## Cd0.8125Zn0.1875Se–InP heterointerface, (110) orientation, at the in-plane lattice constant of GaSb
ML-HSE06+SOC results
remark: this method failed a lab check
valence band step from InP to Zn0.1875Cd0.8125Se: -0.50 eV

## InGaAs2(110) contacted by Ti3Ir
ML-r²SCAN with HSE06 band edges results
remark: this method failed a lab check
Ec − EF at the interface: -0.16 eV

## YSi2(10-10) (P6/mmm)/LaAlO3(10-14) (R-3c)
ML-r²SCAN+rVV10 with HSE06 band edges results
remark: this method failed a lab check
Ec − EF at the interface: 1.24 eV

## Cl14 Ga3 Na2 Sb1 (space group P4mm, #99), (111) surface
ML-r²SCAN+rVV10 results
surface energy per unit area: 0.18 J/m²

## As1 Bi18 In7 (space group P-43m, #215)
ML-r²SCAN+rVV10 results
incompressibility: 37.0 GPa

## a-Al0.44Zr0.34Y0.22OxNy (N/(N+O) = 0.25)
ML-r2SCAN meta-GGA results
remark: a learned potential made the glass
zero-frequency dielectric constant: 17.3

## As4 Cu2 P3 Rh2 Sr1 (space group P21/c, #14), (100) surface
ML-r2SCAN meta-GGA results
hydrogen adsorption energy calculated with the r²SCAN functional: -0.25 eV

## amorphous Sc0.8Sm0.2O1.5/4H-SiC insulator-semiconductor interface
ML-r²SCAN with hybrid band edges results
remark: a learned potential made the glass; this method failed a lab check; 4f levels left out
conduction band offset (CBO, Sc0.8Sm0.2O1.5 minus 4H-SiC): 0.40 eV